Estimated by a model fitted to DFT

crystal, system, method, remark, result
Si-I, Na atom at an interstitial site beside a Pd atom occupying a Si site, estimated HSE06, shallow levels aren't counted, (0/-1) level measured from the valence band maximum 0.94 eV
monoclinic HfO2, Ca on Hf's site next to Mn on Hf's site, estimated HSE06, shallow levels aren't counted, ε(-2/-3) referenced to the valence band edge 2.35 eV
baddeleyite (ZrO2), Se_O-C_i pair, ML-estimated HSE06, shallow levels aren't counted, transition level above valence band (+8/+6) 0.19 eV
β-Si3N4, nearest-neighbor pair of a Mn interstitial and O substituting for N, surrogate HSE06, shallow levels aren't counted, transition level above valence band (-1/-2) 4.71 eV